{"formula": "PVO4(107) surface", "sg": "I41md", "xc": "ML-r2SCAN meta-GGA", "r2SCAN-calculated adsorption energy E_ads for CO [eV]": -0.76}
{"formula": "YAg (100)/RbMnF3 (100) interface", "xc": "ML-r2SCAN+rVV10", "remark": "this method failed a lab check", "work of separation [J m-2]": 2.08}
{"formula": "Zn7P10", "sg": "Fdd2", "case": "missing phosphorus atom (V(P))", "xc": "ML-HSE06 hybrid DFT", "remark": "further charges may be stable", "transition level ε(0/-) measured from the VBM [eV]": 1.36}
{"formula": "LiBrF4", "sg": "C2/c", "xc": "ML-r2SCAN meta-GGA", "conduction-band effective mass [m_e]": 3.2}